Estimates from a network trained on simulations for materials that may not exist.

Task: estimate the ML-r²SCAN result for Mg-doped Co at 600 K.
Answer: grain boundary segregation free energy -0.53 eV

Q: What does ML-r²SCAN give for K-doped Mo at 450 K?
A: The grain boundary segregation free energy is -2.31 eV.

Task: estimate the ML-r²SCAN result for Mg-doped Cu at 900 K.
Answer: grain boundary segregation free energy -0.44 eV

Q: What does ML-r²SCAN give for C-doped W at 900 K?
A: The grain boundary segregation free energy is -2.78 eV.

Task: estimate the ML-r²SCAN result for Al in Ta at 550 K.
Answer: grain boundary segregation free energy -0.62 eV

Task: estimate the ML-r²SCAN result for Ba-doped Ag at 500 K.
Answer: grain boundary segregation free energy -1.41 eV

Q: What does ML-r²SCAN give for Mo in Al at 400 K?
A: The grain boundary segregation free energy is -0.36 eV.

Q: What does ML-r²SCAN give for Li-doped Pd at 600 K?
A: The grain boundary segregation free energy is -0.02 eV.